Values estimated by a neural network for materials that may not exist.

[ML-r²SCAN] Mg2Si2C3 (space group P42/nmc): high-frequency dielectric constant ε∞ (r2SCAN) = 7.06
[ML-r²SCAN] CaBeS2 (space group I-42d): high-frequency dielectric constant ε∞ (r2SCAN) = 4.70
[ML-r²SCAN] Y4Ti2SnO12 (space group R-3): high-frequency dielectric constant ε∞ = 4.69
[ML-r²SCAN] MgBe3S4 (space group Pmn2_1): high-frequency dielectric constant ε∞ (r2SCAN) = 4.59
[ML-r²SCAN] LiAsSe2 (space group Pm): high-frequency dielectric constant ε∞ (r2SCAN) = 11.7
[ML-r2SCAN+U and HSE06] Sr2PbIrO6 (space group C2/m): high-frequency dielectric constant ε∞ = 6.84
[ML-r2SCAN+U and HSE06] LiCo2P3O10 (space group P21/m): high-frequency dielectric constant ε∞ = 2.82
[ML-HSE06] K2CuV2O7 (space group P-421m): high-frequency dielectric constant ε∞ = 2.99
[ML-HSE06] GeH2CPO6 (space group C2/m): high-frequency dielectric constant ε∞ = 2.53
[ML-r²SCAN] Ag2InBiS4 (space group I-4): high-frequency dielectric constant ε∞ (r2SCAN) = 7.89
[ML-r²SCAN] Na2MgHfNb2W3O18 (space group P3): high-frequency dielectric constant ε∞ = 4.44
[ML-r²SCAN] Mg3BeTe4 (space group I-42m): high-frequency dielectric constant ε∞ (r2SCAN) = 5.50